# Estimates from a network trained on simulations (not first-principles results)

Crystal, Space group, System, Functional, Isotopically pure lattice thermal conductivity [W/(m K)]
BeAl₃Zn₃Rh₃Se₁₃, R3m, at 300 kelvin, ML-r²SCAN+rVV10, 9
WSSe, P-3m1, at 300 K, ML-r²SCAN+rVV10, 72